Values estimated by a neural network (not calculations).

ML-r2SCAN with hybrid band edges gives amorphous Y0.6Ta0.4O1.16N0.5 on GaN (remark: a learned potential made the glass; this method failed a lab check) a ΔEc (barrier for electrons) of 1.05 eV.

ML-r²SCAN predicts that TaZrGaO6 [P4_2nm, No. 102] has an average electron effective mass of 1.31 m_e.

ML-r2SCAN+D3 gives GeSiAsTe glass (atomic ratio Ge:Si:As:Te = 34:15:16:35) (remark: a learned potential made the glass) a form. energy of 0.07 eV per atom.

ML-r²SCAN gives a stack with a mixed oxide of magnesium (75%) and tungsten (25%) between amorphous SiO2 and amorphous HfO2 (remark: a learned potential made the glass; this method failed a lab check; the HfO2 is largely crystalline) a Vt shift of -0.258 V.

ML-r²SCAN gives Cu20Zn3Be7O40 [P-3] a hole mass of 4.1 m_e.

ML-r2SCAN+rVV10 gives a Fm-3m Ni(111)/P-3m1 ZrS2(0001) junction (remark: this method failed a lab check) an ideal work of separation of 1.45 J/m2.

ML-r2SCAN+U predicts that Au7Lu7Cs2O22 [P3, No. 143] (300 K) has an isotopically pure lattice thermal conductivity of 3.5 W/m·K.

ML-r²SCAN gives Pt2Ni6N [C2/m, No. 12] an estimated VBM–CBM gap of 0.00 eV.

ML-r²SCAN gives Bi2LuSr2IO8 [C2, No. 5] an average electron effective mass of 0.73 m_e.

ML-HSE06 gives NaCs2B3Se6S3 [P2_1/c, No. 14] an ε_inf of 4.12.

ML-r2SCAN+rVV10 gives the (100) surface of SbSc2In3S6 [C2/m, No. 12] (from the bulk band edges) an IP of 4.23 eV.

ML-r²SCAN predicts that AgP3 [Im-3, No. 204] has an orientation-averaged linear expansion coefficient α(300 K) of 12.0 ×10⁻⁶ K⁻¹.

ML-r2SCAN+U and HSE06 gives MoNiMgLiO4 [I-4m2, No. 119] an ε_inf of 4.94.

ML-r²SCAN gives the (11-21) surface of Al3CuNi2Sc3 [P-62m, No. 189] a specific surface energy of 1.61 J/m2.

ML-r2SCAN+rVV10 predicts that RbSbCl4F2 [P4_2/m, No. 84] has a hole mass of 4.7 m_e.

ML-r²SCAN gives non-crystalline LaTaHf (atomic ratio La:Ta:Hf = 78:16:6) (remark: a learned potential made the glass) an energy of formation from the elements of 0.16 eV per atom.